rhombohedral ZrY2CaO6 [R3], Pd_Ca defect, in the growth regime where the defect forms most readily / ML-r2SCAN with HSE06 band edges (remark: further charges may be stable) / defect formation energy E^f for a mid-gap Fermi level 1.2 eV
tetragonal ZnCd2MgTe4 [I-4], Al_Mg defect, in the growth regime where the defect forms most readily / ML-r2SCAN+rVV10 with HSE06 band edges (remark: further charges may be stable) / defect formation energy E^f for a mid-gap Fermi level -0.1 eV
cubic Ir3Ag3Ga4Y [Pm-3m] / ML-r2SCAN+D4 / bulk modulus B0 148 GPa
monoclinic Th3Pr2La4Se5S10 [Pm], at T = 300 K / ML-DFT (r2SCAN) / isotopically pure lattice thermal conductivity 1.6 W m⁻¹ K⁻¹
Tb2Dy2Zr7Te16 [R-3m], (10-14) surface / ML-RPBE / RPBE Ead(OH) -1.4 eV
LiSr2AlAs2Se [P2/m] / ML-DD-r2SCANH with spin-orbit coupling / estimated band gap 1.9 eV
interface of β-Al0.5In0.25Ga1.25O3 with β-Al0.75In0.25GaO3 on a (−201) β-Al0.5Ga1.5O3 substrate / an ML model of a dielectric-dependent hybrid+SOC (remark: this method failed a lab check) / barrier height for electrons going from β-Al0.5In0.25Ga1.25O3 to β-Al0.75In0.25GaO3 0.3 eV
monoclinic Ba4N2I [P2/m] / ML-r2SCAN, from the Fermi surface / mean plasma energy ħω_p 1.3 eV
Zr3Ir on AlGaN2(0001) / ML-r2SCAN with HSE06 band edges (remark: this method failed a lab check) / n-type barrier height 1.0 eV
orthorhombic ZrO2 [Pbca], O vacancy hopping, ion charge: -2, path: the easiest / ML-HSE06 on a learned potential's paths / Em 0.7 eV
triclinic Cr11HfO18 [P1], neutral V_O defect, O-rich conditions / ML-DFT (r2SCAN) / defect formation energy 5.0 eV
monoclinic InCa2SbO6 [C2/m] / ML-DFT (r2SCAN) (remark: without LO-TO splitting) / highest phonon wavenumber at q = 0 (without LO–TO splitting) 734 cm⁻¹
orthorhombic TiMg2O4 [Pbca] / ML-hybrid DFT (HSE06) (remark: without LO-TO splitting) / highest phonon wavenumber at q = 0 (without LO–TO splitting) 770 cm⁻¹
orthorhombic Al2MgAs2Te [Cmc21], Li_Te defect / ML-r2SCAN with HSE06 band edges (remark: further charges may be stable) / ε(0/−) − Ev 1.6 eV
monoclinic V2CrAg2Te6 [C2/m] / ML-hybrid DFT (HSE06) / estimated band gap 0.0 eV
Mg15Zn4Ga7Ag7Te33 [C2/c] / ML-DFT (r2SCAN) / ΔHf -0.7 eV atom⁻¹
amorphous As54Al46 oxide / ML-DFT (r2SCAN) (remark: a learned potential made the glass) / estimated band gap including tail states 3.6 eV
interface of In0.0625Ga0.9375As with AlAs0.125Sb0.875 on a (001) GaAs substrate / ML-HSE06+SOC (remark: this method failed a lab check) / barrier height for electrons going from In0.0625Ga0.9375As to AlAs0.125Sb0.875 0.1 eV
amorphous Ta0.62Sc0.24La0.14O1.13N0.66 / ML-hybrid DFT (HSE06) (remark: a learned potential made the glass) / estimated band gap including tail states 3.5 eV
orthorhombic Cd3Rb2Cs4Se6 [C222] / ML-r2SCAN+rVV10 / electron effective mass 0.3 m₀
Ba0.5Ca0.5HfO3/KTa0.25Nb0.75O3 on Ca0.5Pb0.5Zr0.5Hf0.5O3(001) / an ML model of a dielectric-dependent hybrid+SOC (remark: this method failed a lab check) / barrier height for electrons going from Ba0.5Ca0.5HfO3 to KTa0.25Nb0.75O3 -2.6 eV
Sn0.8Ti0.2O2/4H-SiC heterojunction / ML-r2SCAN with hybrid band edges (remark: a learned potential made the glass; this method failed a lab check) / electron injection barrier -1.5 eV
monoclinic InNa23S8Br8 [C2], (101)-oriented surface / ML-DFT (r2SCAN) / surface formation energy 0.3 J/m2
amorphous Fe63W13Y24 / ML-DFT (r2SCAN) (remark: a learned potential made the glass; the modulus is about 15% above a fully relaxed glass's) / Young's modulus (Y) 85 GPa
monoclinic Sc6Ge2AsTe3 [C2/m] / ML-DFT (r2SCAN) / intraband plasma frequency 2.9 eV
orthorhombic SiZrHg4 [P2221] / ML-r2SCAN+rVV10 / estimated band gap 0.0 eV
InF3(01-12)/cubic C(100) heterojunction / ML-r2SCAN+rVV10 with HSE06 band edges / barrier height for holes going from InF3 to C -3.9 eV
LaGaO3(001)/BeS(110) heterojunction / ML-r2SCAN+rVV10 with HSE06 band edges / barrier height for holes going from LaGaO3 to BeS -2.1 eV
ErCuO2 [R-3m] / ML-hybrid DFT (HSE06) (remark: 4f levels left out) / estimated band gap 3.9 eV
monoclinic Ca5As4P4 [C2/m], at T = 300 K / ML-r2SCAN+rVV10 / isotopically pure lattice thermal conductivity 4 W m⁻¹ K⁻¹
Ag(100)–monolayer BiOI interface / ML-r2SCAN+rVV10 with HSE06 band edges (remark: this method failed a lab check) / n-type barrier height -0.6 eV
triclinic InAl3Te2O4 [P-1], P_i defect / an ML model of the study of a defect (r2SCAN, against HSE06's band edges) (remark: further charges may be stable) / energy of formation of the defect with the Fermi energy at the gap centre, in the growth limit that favours it 3.0 eV